Estimated by a model fitted to DFT

1. GaN, Be interstitial defect adjacent to a Cu interstitial defect (Be_i–Cu_i): ML-predicted HSE06 hybrid DFT (remark: shallow levels aren't counted) transition level below conduction band (+3/+1) 1.3 eV